Machine-learning estimates, not calculations

P6/mmm BaAg5(10-10)/I-42d AgAlTe2(110)
functional: ML-predicted r2SCAN+rVV10
remark: this method failed a lab check: work of separation
work of separation W_sep: 1.25 J/m²

P63/mmc Mo2GaC(0001)/Im-3m Nb(111)
functional: ML-predicted r2SCAN+rVV10
work of separation W_sep: 4.76 J/m²